Within ML-r2SCAN, MgGa2Nb [P4/mmm, #123] is found to have an interconnect figure of merit ρλ of 12.9 ×10⁻¹⁶ Ω m².
Within ML-r2SCAN, RhZn2Ga [P63/mmc] is found to have a reflectance at 633 nm of 47.4 %.
C8H9ClF4O [P-1, #2] was studied in ML-r2SCAN+rVV10 shifted to the HSE06 gap, where its maximum theoretical PV efficiency for a 0.5-micrometer-thick absorber (direct absorption only) equals 0.0 %.
WFeAl4 [P4/mmm] was studied in ML-r2SCAN, where its plasmonic FOM (−Re ε/Im ε) at 633 nm equals 0.03.
Within ML-r2SCAN+rVV10 with HSE06 band edges, R-3m As(0001) on P63/mmc K3As(0001), fit 2 (remark: this method failed a lab check) is found to have a hole barrier height of 0.32 eV.
Within ML-r2SCAN, a neutral Pd vacancy in PdGa2 [Fm-3m] (Pd-rich) is found to have an unrelaxed defect formation energy of 2.23 eV.
Within ML-r2SCAN, RhPt6Cu [P4/mmm, #123] is found to have a volume per atom of 14.7 Å³/atom.
La3Y5ZrPdSe6 [C2, #5] was studied in ML-r2SCAN, where its Debye sound velocity vD equals 2.79 km s⁻¹.
SrZrSc21N6O18 [R-3m] was studied in ML-r2SCAN, where its Debye temperature from the mean phonon frequency equals 667 K.
Within ML-r2SCAN, CsO3 [Imm2, #44] is found to have a F_vib(50 K) of 54.7 meV per atom.
Within ML-HSE06, (NO2)RhF4 [P21/c, #14] is found to have a predicted band gap in the presence of spin-orbit coupling of 3.13 eV.
The (01-12) surface plane of SrCa2V2O8 [R-3, #148] was studied in ML-r2SCAN, where its half the trace of the surface stress tensor (tensile positive) equals 0.60 N/m.
Mo2Ir9Mg [P4/mmm, #123] was studied in ML-r2SCAN, where its total DOS at the Fermi energy calculated with SOC equals 0.511 per eV per atom.
Ba8ZrSc4Ir3O24 [P1, #1] was studied in ML-r2SCAN, where its ħω of the lowest plasmon equals 0.7 eV.
Ag2CuF6 [P21/c, #14] was studied in ML-r2SCAN shifted to the HSE06 gap, where its refractive index at 589 nm equals 2.44.
YAlTeO6 [P-31c, #163] was studied in ML-r2SCAN, where its phonon band centre equals 421 cm-1.
MgAlZn2 [P4mm] was studied in ML-r2SCAN, where its bare conduction-electron plasma energy Ep equals 8.76 eV.
MgCd3Se4 [C2/c, #15] (temp. 300 K) was studied in ML-r2SCAN+rVV10, where its frequency below which phonons contribute 90% of κL equals 64.1 cm-1.
Within ML-r2SCAN shifted to the HSE06 gap, GeMgO2 [P21/m] is found to have a lowest photon energy with direct absorption coefficient α_dir ≥ 10 μm⁻¹ of 3.35 eV.
Within ML-HSE06, of the electrons alone, at long wavelengths, DyTiO3F [C2/m, #12] is found to have a Δn of 0.115.
Within ML-r2SCAN, AgAuSe3S [P21/m, #11] is found to have a Debye sound velocity vD of 1.79 km s⁻¹.
Within ML-r2SCAN+rVV10, monoclinic Sr2Ru3O10(100) grown on cubic TiCoSb(110), lattice match 3 is found to have a d_min (film–substrate) of 1.76 Å.
hexagonal Pt2Si3(0001) grown on monoclinic TaON(100) was studied in ML-r2SCAN+rVV10, where its interface dipole (ID) equals -0.74 eV.
Within ML-r2SCAN, BaAlF5 [P212121] is found to have a universal elastic anisotropy index of 0.50.